At the ML-DFT-r2SCAN level, amorphous As53Te28S19 (remark: a learned potential made the glass) shows a static dielectric constant of 17.4.